Cu₂HgSnTeS₃ (space group Cm); ML-DFT (r2SCAN) (remark: without LO-TO splitting); top zone-centre optical mode: 318 cm-1
La₂Ti₂SiO₉ (space group C2/m); ML-DFT (r2SCAN); shear modulus μ: 65 GPa
CaIn2O4 (space group Fd-3m), Te on O's site; ML-r2SCAN with HSE06 band edges (remark: further charges may be stable); donor level (+/0) above E_v: 1.54 eV
La₄TaN₅ (space group I4/m), La–Ta antisite pair, charge: 0; ML-DFT (r2SCAN); site-exchange energy for two neighboring atoms: 1.35 eV
YScNbAgO₆ (space group Cm); ML-hybrid DFT (HSE06); predicted bandgap energy: 3.84 eV
HfC on β-Ga2O3(010); ML-r2SCAN with HSE06 band edges (remark: this method failed a lab check); n-type SBH: 0.08 eV
Sr₆SbN₃ (space group P2₁/m); ML-r2SCAN+rVV10; effective hole mass: 0.92 m_e
HfCO₄ (space group Pbcn); ML-DFT (r2SCAN) (remark: without LO-TO splitting); top zone-centre optical mode: 1510 cm-1
K₂O (111)/SiB₃ (110) interface; ML-r2SCAN+rVV10 with HSE06 band edges; valence band offset ΔE_v (positive if lower in SiB₃): -0.07 eV
Ag (111) on TiO2-ended SrTiO₃ (001) (cubic perovskite type); ML-r2SCAN+rVV10 with HSE06 band edges; n-type SBH: 0.27 eV
ZnBeGe₂N₄ (space group I4̄), C_N defect; ML-DD-RSH-CAM (remark: further charges may be stable); acceptor level (0/-) above E_v: 1.90 eV
Ga-Mg-O-N glass (cation ratio Ga:Mg = 95:5, N/(N+O) = 0.24); ML-DFT (r2SCAN) (remark: a learned potential made the glass); predicted bandgap energy with band tails included: 2.46 eV
Bi3TiNbO9 (space group Cmmm), Nb migration by the vacancy mechanism, charge: 1, path: the easiest; ML-HSE06 on a learned potential's paths; diffusion barrier: 2.73 eV
1L-WSe₂ in contact with Mo (110); ML-r2SCAN+rVV10 with HSE06 band edges (remark: this method failed a lab check); n-type SBH: 0.74 eV
SrNiZnGa (space group R3m); ML-DFT (r2SCAN); shear modulus μ: 29.0 GPa
NiS₂ (space group P3̄m1); ML-PBEsol with spin–orbit coupling; room-temperature resistivity: 28.2 uOhm cm
Si-Ta-O-N glass (cation ratio Si:Ta = 70:30, N/(N+O) = 0.68); ML-DFT (r2SCAN) (remark: a learned potential made the glass); static relative permittivity ε_r: 11.4
MgTiN2 (space group I-42d), (110) surface, from the bulk band edges; ML-DFT (r2SCAN); ionization potential: 4.73 eV
KDyMo₂S₈ (space group Immm); ML-DFT (r2SCAN); formation energy per atom: -1.10 eV/atom
LuTa₃O₉ (space group Pnma); ML-r2SCAN, quasi-harmonic to first order; r2SCAN-calculated average linear thermal expansivity at room temperature: 5.7 10⁻⁶/K
YTaHfOx glass (Y:Ta:Hf = 55:30:15); ML-r2SCAN+rVV10 (remark: a learned potential made the glass); formation energy per atom: -3.62 eV/atom
CoAl₂O₄ (110)/BaSnO₃ (110) interface; ML-r2SCAN+rVV10 with HSE06 band edges; valence band offset ΔE_v (positive if lower in BaSnO₃): 1.48 eV
amorphous Sb17Ge11Te38S34; ML-r2SCAN+rVV10 (remark: a learned potential made the glass); formation energy per atom: -0.09 eV/atom
SiMgTiOx glass (Si:Mg:Ti = 48:40:12); ML-DFT (r2SCAN) (remark: a learned potential made the glass); formation energy per atom: -2.96 eV/atom
AuHf₂ (space group Pa3̄); ML-DFT (r2SCAN); ħω_p: 3.08 eV
Zn₂Al₂S₅ (space group P2₁), 300 K; ML-r2SCAN+rVV10; κ_lat without phonon-isotope scattering: 9.4 W/mK
amorphous Nb80Si20 oxynitride with 20% N; ML-r2SCAN with HSE06's shift (remark: a learned potential made the glass; this method failed a lab check); predicted E_g (Tauc): 3.50 eV
monolayer PtTe2 on TiS2; ML-r2SCAN+rVV10; work of separation without relaxation: 0.31 J m⁻²
NiRhPd2 (space group I-4m2); ML-DFT (r2SCAN); shear modulus μ: 76 GPa
Fe₇Co₂₄Pd (space group Pm3̄m); ML-DFT (r2SCAN); predicted bandgap energy: 0.00 eV
Ti(0001) on K-ended KMgF3(001) (cubic perovskite structure); ML-r2SCAN+rVV10 (remark: this method failed a lab check); interfacial work of separation: 0.56 J m⁻²
CaZr₀.₇₅Sn₀.₂₅O₃/Ca₀.₅Pb₀.₅HfO₃ interface, pseudomorphic on BaSn₀.₂₅Ti₀.₇₅O₃(001); an ML model of a dielectric-dependent hybrid with spin–orbit coupling (remark: this method failed a lab check); conduction band offset ΔE_c (positive if lower in CaZr₀.₇₅Sn₀.₂₅O₃): -0.44 eV